AgSbOSe (Pbcm) / ML-r2SCAN / electron effective mass m* 0.46 m_0
R-3m KHoS2(10-11) on Cmc21 BaZnF4(010) / ML-r2SCAN+rVV10 (remark: this method failed a lab check) / work per unit area to separate the interface into two free surfaces 0.54 J m⁻²
monolayer arsenene on a Tl (101̄0) electrode / ML-r2SCAN+rVV10 / work per unit area to rigidly separate the interface 0.42 J m⁻²
InAs/Al₀.₈₁₂₅In₀.₁₈₇₅Sb interface (substrate: InAs₀.₉₃₇₅Sb₀.₀₆₂₅(001)) / ML-HSE06+SOC (remark: this method failed a lab check) / conduction band discontinuity ΔEc (positive if higher in In₀.₁₈₇₅Al₀.₈₁₂₅Sb) 1.40 eV
Ga₂MnF₆ (Imma, no. 74) / ML-r2SCANh / predicted electronic band gap 4.18 eV
PbCd2TiO6 (R3), (0001) surface / ML-r2SCAN / γ_surf 0.83 J m⁻²
bismuth metasilicate (P2₁/c, no. 14), (010) slab / ML-r2SCAN / γ_surf 0.50 J m⁻²
interface between Au₂Pb and c-BN (110) / ML-r2SCAN with HSE06 band edges (remark: this method failed a lab check) / Schottky barrier Φn 1.97 eV
SiSeS (Cmmm, no. 65), substitutional phosphorus on the silicon site / ML-r2SCAN+rVV10 with HSE06 band edges (remark: further charges may be stable) / (+/0) donor level above the valence band 1.59 eV
MgBe2ZnTe4 (I-4), neutral Te vacancy, Te-rich / ML-r2SCAN+rVV10 / formation enthalpy 3.73 eV
AlSb₀.₅As₀.₅/Al₀.₁₂₅Ga₀.₈₇₅As₀.₆₂₅Sb₀.₃₇₅ interface (substrate: In₀.₈₇₅Al₀.₁₂₅As(001)) / ML-HSE06+SOC (remark: this method failed a lab check) / conduction band discontinuity ΔEc (positive if higher in Al₀.₁₂₅Ga₀.₈₇₅As₀.₆₂₅Sb₀.₃₇₅) -0.50 eV
Fe(110) on YAlO3(100) (orthorhombic perovskite structure) / ML-r2SCAN+rVV10 with HSE06 band edges / Schottky barrier Φn 3.04 eV
SrCa2Co2AgF12 (Cm) / ML-HSE06 / high-frequency relative permittivity 2.48
AlAs/Al₀.₈₇₅In₀.₁₂₅P interface (substrate: InAs₀.₅₆₂₅P₀.₄₃₇₅(001)) / ML-HSE06+SOC (remark: this method failed a lab check) / valence band discontinuity ΔEv (positive if higher in AlAs) 0.16 eV
TcUS₃ (Pnma, no. 62) / ML-r2SCAN+rVV10 (remark: without LO-TO splitting) / highest phonon wavenumber at q = 0 (without LO–TO splitting) 382 1/cm
amorphous Bi75Ti25 oxide / ML-r2SCAN (remark: a learned potential made the glass) / low-frequency dielectric constant 28.4